compound; symmetry; theory; density [g/cm³]
monoclinic CaMg₅Pd₇Au₁₅; P2; ML-r²SCAN; 13.5
monoclinic BaRuNbO₆; C2; ML-r²SCAN; 5.16